Throughout this document, values are a machine-learned model's estimates of what the named functional would produce, not calculations or measurements. Some random noise has been added.

System: a complex of Na substituting for Hf and the Fe interstitial at nearest-neighbour separation in polar orthorhombic HfO2; functional: ML-HSE06; neutral-pair binding energy (positive when the pair is more stable than its separate neutral parts): about 6.4 eV.
Note that the ML-HSE06 neutral-pair binding energy (positive when the pair is more stable than its separate neutral parts) for hexagonal La2O3 with an extra W atom between lattice sites sitting right next to the Cd_La substitutional defect is about 5.50 eV.
The binding energy (drop in energy from two distant neutral defects to one neutral pair) for a single Nb interstitial with substitutional Se on the Sb site as its nearest neighbour in GaSb, according to ML-HSE06, is 0.5 eV.
The ML-HSE06 number for the defect-pair binding energy (all species neutral, positive for attraction) of the Fe-on-In substitution and an extra Ag atom between lattice sites side by side in zinc-blende InP is 0.76 eV.
When the first-neighbour pair formed by the Cr interstitial and the vanadium interstitial in orthorhombic Si2N2O is treated with ML-HSE06, the binding energy (energy released when two neutral defects form a neutral pair) is about 3.32 eV.
Question: For a pair of adjacent defects in SiC (F-43m) comprising the N-on-C substitution and the Sc_i defect, what is the pair binding energy (energy of the isolated neutral defects minus that of the neutral pair) in ML-HSE06? Answer: about 1.1 eV.
ML-HSE06 neutral-pair binding energy (positive when the pair is more stable than its separate neutral parts) for C on the Ga sublattice and P substituting for O on neighbouring sites in Ga2O3 (C2/m): 1.77 eV.
The ML-HSE06 result for the neutral-pair binding energy (positive when the pair is more stable than its separate neutral parts) of HfSiO4 (I41/amd) containing the Na interstitial and Ba at a site normally held by Si as nearest neighbours is about 6.35 eV.
The ML-HSE06 data give the neutral complex binding energy for an interstitial Ta atom as a nearest neighbour of interstitial Cr in InGaAs2 as 1.62 eV.
Result for GaSb (F-43m) containing Bi at a site normally held by Ga and a single Hf interstitial as nearest neighbours, ML-HSE06 level, defect-pair binding energy (all species neutral, positive for attraction): 0.5 eV.
We report the ML-HSE06 binding energy (energy released when two neutral defects form a neutral pair) for the P_As substitutional defect and the Te_As substitutional defect side by side in AlAs (F-43m) as 0.6 eV.
We report the ML-HSE06 pair binding energy for the first-neighbour pair formed by the N_i defect and a single N interstitial in θ-Al2O3 (remark: all defects neutral) as 3.57 eV.
Density functional theory with ML-HSE06 puts the pair binding strength (energy by which the neutral pair lies below its separate neutral constituents) for a complex of substitutional S on the O site and one H atom in an interstitial position at nearest-neighbour separation in Ga2O3 at -0.3 eV.
Method: ML-HSE06; property: pair binding energy (neutral charge states, negative if unbound); structure: the nearest-neighbour pair of the P_Zn substitutional defect and Ru at a site normally held by Zn in ZnO (P63mc); value: 1.1 eV.
The ML-HSE06 defect-pair binding energy (all species neutral, positive for attraction) for an extra Al atom between lattice sites immediately neighbouring a single H interstitial in rutile TiO2 is 0.08 eV.
At the ML-HSE06 level, the pair binding energy (energy of the isolated neutral defects minus that of the neutral pair) for the nearest-neighbour configuration of the N_i defect and substitutional Br on the O site in BeO (P63mc) is about 4.23 eV.
Q: What is the ML-HSE06 binding energy (separated minus paired, all defects neutral) for a single Bi atom replacing N and a single Mg atom replacing Si in adjacent positions in the Si3N4 (P63/m) lattice? A: about 3.7 eV.
